Learned estimates of DFT results for known or invented materials.

Crystal  Method  Remark  Ec − EF at the interface [eV]
monolayer TiS3 on Ti2CCl2  ML-r2SCAN+rVV10 with HSE06 band edges  this method failed a lab check  0.3